Task: estimate the ML-DD-RSH-CAM result for the point defect H(i) in zinc orthostannate (P4122, No. 91) (remark: further charges may be stable).
Answer: (+/0) charge transition level above the VBM 4.77 eV

Q: What does ML-r²SCAN+rVV10 with HSE06 band edges give for the point defect F(Se) in AlSiSe3 (P-31m, No. 162) (remark: further charges may be stable)?
A: The (+/0) charge transition level above the VBM is 1.42 eV.

Task: estimate the ML-DD-RSH-CAM result for Se vacancy in MgGe2Se3 (Immm) (remark: further charges may be stable).
Answer: (+/0) charge transition level above the VBM 0.43 eV

Task: estimate the ML-r²SCAN+rVV10 with HSE06 band edges result for the point defect V(C) in zinc cyanamide (Cmc21, No. 36) (remark: further charges may be stable).
Answer: (+/0) charge transition level above the VBM 1.47 eV